Estimated by a model fitted to DFT

Formula, Method, Remark, Work of separation [J/m²]
orthorhombic SnWO₄(010) grown on cubic ZnS(110), ML-estimated r2SCAN+rVV10, -, 0.4
Pm-3m AuZn(100) on I41md TaAs(103), ML-estimated r2SCAN+rVV10, -, 1.8
NaCl-type NaI(110) grown on trigonal BaSb₂O₆(101̄1), ML-estimated r2SCAN+rVV10, -, 0.5
hexagonal Dy(101̄0) grown on CsCl-type YAg(100), ML-estimated r2SCAN+rVV10, -, 2.3
cubic YPd₃(110) grown on cubic LaCd(110), ML-estimated r2SCAN+rVV10, -, 3.6
RuAl(110) on MgO(001) (rock salt structure), ML-estimated r2SCAN+rVV10, this method failed a lab check: a work of adhesion's change between two substrates, 0.9
B32 LiGa(111) grown on hexagonal VP(101̄0), ML-estimated r2SCAN+rVV10, -, 1.2
B35 CoSn(202̄1) grown on cubic Cu₃Au(110), ML-estimated r2SCAN+rVV10, -, 2.4
P-6m2 NbN(10-10) on P-3m1 PdTe2(0001), ML-estimated r2SCAN+rVV10, -, 0.5
hexagonal Ho(101̄0) grown on cubic PdCu₃(111), ML-estimated r2SCAN+rVV10, -, 3.4
tetragonal Nb₅Te₄(110) grown on trigonal CaMg₂Bi₂(101̄1), ML-estimated r2SCAN+rVV10, this method failed a lab check: work of separation, 0.5
monoclinic Ga₂Se₃(010) grown on tetragonal TlInSe₂(110), ML-estimated r2SCAN+rVV10, -, 0.9
cubic Ca₃SnO(110) grown on cubic BAs(110), ML-estimated r2SCAN+rVV10, -, 1.1
cubic MgPd(111) grown on stannite-type Ag₂ZnSnS₄(001), ML-estimated r2SCAN+rVV10, this method failed a lab check: work of separation, 1.6
Fm-3m NdSb(100) on I4/mmm Pa(110), ML-estimated r2SCAN+rVV10, -, 1.9
trigonal PtSe₂(0001) grown on orthorhombic Ni₂Si(001), ML-estimated r2SCAN+rVV10, -, 1.3
P6/mmm ThNi2(0001) on Pm-3m YZn(110), ML-estimated r2SCAN+rVV10, -, 3.7
cubic TbHg(111) grown on orthorhombic MoO₃(100), ML-estimated r2SCAN+rVV10, this method failed a lab check: work of separation, 3.7
cubic FeRh(110) grown on tetragonal NiF₂(110), ML-estimated r2SCAN+rVV10, this method failed a lab check: work of separation, 0.9
rhombohedral LiRhO₂(101̄4) grown on cubic ZnGa₂O₄(100), ML-estimated r2SCAN+rVV10, -, 1.6
I-4 Ti3Ge(110) on Fm-3m SrTe(100), ML-estimated r2SCAN+rVV10, this method failed a lab check: work of separation, 1.1
face-centered cubic Al(110) grown on tetragonal ZrSiS(001), ML-estimated r2SCAN+rVV10, -, 0.8
Pnma GeS(100) on P-421m AgYTe2(101), ML-estimated r2SCAN+rVV10, -, 0.3
cubic LaNi₂(111) grown on hexagonal Hf₅Ge₃(0001), ML-estimated r2SCAN+rVV10, -, 3.1
hexagonal VP(101̄0) grown on γ-KNO₃(112̄0), ML-estimated r2SCAN+rVV10, this method failed a lab check: work of separation, 0.6
hexagonal WS₂(0001) grown on zircon-type ZrSiO₄(110), ML-estimated r2SCAN+rVV10, -, 0.3
Ca(001)/NiGe(011), ML-estimated r2SCAN+rVV10, "this method has passed no lab check, and failed one on pairs that react", 2.3
cubic PtSn₂(110) grown on cubic YH₂(111), ML-estimated r2SCAN+rVV10, -, 1.5
Fd-3m ZrMo2(110) on R-3c LaAlO3(11-20), ML-estimated r2SCAN+rVV10, this method failed a lab check: work of separation, 2.4
A15 W(100) grown on orthorhombic Ba₂ZnSb₂(010), ML-estimated r2SCAN+rVV10, this method failed a lab check: work of separation, 2
Fm-3m Ir(111) on Pnma SrRuO3(010), ML-estimated r2SCAN+rVV10, -, 2.6
face-centered cubic Au(100) grown on cubic Ti₂C(110), ML-estimated r2SCAN+rVV10, -, 4.8